Machine-learning estimates, not calculations

Q: What does ML-r2SCAN+rVV10 give for a film of orthorhombic PtGe (001) on hexagonal Ta4AlC3 (0001)?
A: The work per unit area to separate the interface into two free surfaces is 3.59 J/m^2.

Task: estimate the ML-r2SCAN+rVV10 result for a film of zinc-blende AlSb (111)B on orthorhombic SrCaSi (100).
Answer: work per unit area to separate the interface into two free surfaces 1.38 J/m^2

Task: estimate the ML-r2SCAN+rVV10 result for P-6m2 ZrTe(10-10) on Pm-3m Na3OCl(110) (remark: this method failed a lab check: work of separation).
Answer: work per unit area to separate the interface into two free surfaces 0.39 J/m^2

Task: estimate the ML-r2SCAN+rVV10 result for a film of bcc Nb (110) on fcc Pt (100).
Answer: work per unit area to separate the interface into two free surfaces 6.46 J/m^2

Q: What does ML-r2SCAN+rVV10 give for a film of L12 HfIr3 (110) on hexagonal FeSn (20-21)?
A: The work per unit area to separate the interface into two free surfaces is 3.52 J/m^2.

Task: estimate the ML-r2SCAN+rVV10 result for Zr (0001) on a BaO-terminated BaSnO3 (001) substrate (remark: this method failed a lab check: a work of adhesion's change between two substrates).
Answer: reversible work per unit area to separate the interface into two free surfaces 1.56 J/m^2

Task: estimate the ML-r2SCAN+rVV10 result for a film of rock-salt NdS (100) on fcc Ag (110).
Answer: work per unit area to separate the interface into two free surfaces 1.32 J/m^2

Q: What does ML-r2SCAN+rVV10 give for a film of bcc Nb (100) on tetragonal InGaP2 (100) [zincblende (110)] (remark: this method failed a lab check: work of separation)?
A: The work per unit area to separate the interface into two free surfaces is 3.58 J/m^2.

Q: What does ML-r2SCAN+rVV10 give for a film of post-perovskite CaPtO3 (010) on orthorhombic Cu2CdGeS4 (010)?
A: The work per unit area to separate the interface into two free surfaces is 0.85 J/m^2.

Task: estimate the ML-r2SCAN+rVV10 result for a film of rock-salt ThP (100) on pyrite-type PdAs2 (100).
Answer: work per unit area to separate the interface into two free surfaces 1.79 J/m^2

Task: estimate the ML-r2SCAN+rVV10 result for Cmc21 Ag5SbS4(110) on P63/mmc Li3P(10-10).
Answer: work per unit area to separate the interface into two free surfaces 0.56 J/m^2

Task: estimate the ML-r2SCAN+rVV10 result for P4/mmm FePd(001) on I41/amd YSi2(103).
Answer: work per unit area to separate the interface into two free surfaces 4.09 J/m^2

Q: What does ML-r2SCAN+rVV10 give for a film of monoclinic Pd7Se2 (10-1) on Ruddlesden-Popper Ca3Ti2O7 (100) (remark: this method failed a lab check: work of separation)?
A: The work per unit area to separate the interface into two free surfaces is 1.18 J/m^2.

Task: estimate the ML-r2SCAN+rVV10 result for a film of delafossite PtCoO2 (0001) on trigonal Co2AlSi2 (01-11).
Answer: work per unit area to separate the interface into two free surfaces 5.26 J/m^2

Q: What does ML-r2SCAN+rVV10 give for Im-3m Mo(110) on P4/mmm Ba2Nb5O9(001)?
A: The work per unit area to separate the interface into two free surfaces is 1.89 J/m^2.

Q: What does ML-r2SCAN+rVV10 give for a film of hexagonal BaAgSb (10-10) on antifluorite Na2Te (110)?
A: The work per unit area to separate the interface into two free surfaces is 0.46 J/m^2.

Q: What does ML-r2SCAN+rVV10 give for a film of FeB-type ZrGe (001) on monoclinic Y2Si2O7 (110) (remark: this method failed a lab check: work of separation)?
A: The work per unit area to separate the interface into two free surfaces is 1.16 J/m^2.

Q: What does ML-r2SCAN+rVV10 give for a film of trigonal La2O3 (0001) on cubic K2PdCl6 (110)?
A: The work per unit area to separate the interface into two free surfaces is 0.58 J/m^2.

Task: estimate the ML-r2SCAN+rVV10 result for R-3m NaLuS2(10-14) on Pa-3 PtP2(100).
Answer: work per unit area to separate the interface into two free surfaces 0.83 J/m^2

Q: What does ML-r2SCAN+rVV10 give for a film of cubic LaRh2 (111) on monoclinic ZrSe3 (001) (remark: this method failed a lab check: work of separation)?
A: The work per unit area to separate the interface into two free surfaces is 1.87 J/m^2.

Task: estimate the ML-r2SCAN+rVV10 result for a film of WC-type ZrTe (11-20) on B2 PrMg (100).
Answer: work per unit area to separate the interface into two free surfaces 1.69 J/m^2

Task: estimate the ML-r2SCAN+rVV10 result for P4mm PbTiO3(100) on P-3m1 CaMg2Bi2(0001).
Answer: work per unit area to separate the interface into two free surfaces 1.33 J/m^2

Task: estimate the ML-r2SCAN+rVV10 result for Fd-3m SrPd2(111) on P4/mmm MnIr(112).
Answer: work per unit area to separate the interface into two free surfaces 2.64 J/m^2

Task: estimate the ML-r2SCAN+rVV10 result for a film of orthorhombic NiGe (101) on orthorhombic Rb2Se3 (110) (remark: this method failed a lab check: work of separation).
Answer: work per unit area to separate the interface into two free surfaces 0.95 J/m^2

Task: estimate the ML-r2SCAN+rVV10 result for Pm-3m TiRe(110) on R-3m RbDyO2(10-14) (remark: this method failed a lab check: work of separation).
Answer: work per unit area to separate the interface into two free surfaces 1.4 J/m^2

Task: estimate the ML-r2SCAN+rVV10 result for a film of tetragonal CuGaSe2 (110) on half-Heusler VFeSb (110).
Answer: work per unit area to separate the interface into two free surfaces 2.09 J/m^2

Q: What does ML-r2SCAN+rVV10 give for a film of hexagonal SrAg5 (0001) on cubic SrMg (111)?
A: The work per unit area to separate the interface into two free surfaces is 1.87 J/m^2.

Task: estimate the ML-r2SCAN+rVV10 result for P6/mmm NbAu2(10-10) on I-42m Cu2CdGeTe4(110) (remark: this method failed a lab check: work of separation).
Answer: work per unit area to separate the interface into two free surfaces 2.62 J/m^2

Q: What does ML-r2SCAN+rVV10 give for a film of hexagonal CdSe (11-20) on A-type Nd2O3 (01-11)?
A: The work per unit area to separate the interface into two free surfaces is 0.55 J/m^2.

Q: What does ML-r2SCAN+rVV10 give for a film of monoclinic Nb6C5 (11-1) on bcc Cr (100)?
A: The work per unit area to separate the interface into two free surfaces is 3.57 J/m^2.

Task: estimate the ML-r2SCAN+rVV10 result for P6/mmm YCu5(10-10) on R-3m CdCN2(11-20) (remark: this method failed a lab check: work of separation).
Answer: work per unit area to separate the interface into two free surfaces 1.83 J/m^2

Q: What does ML-r2SCAN+rVV10 give for a film of cubic K2Se (110) on α-Li3N (10-10)?
A: The work per unit area to separate the interface into two free surfaces is 0.36 J/m^2.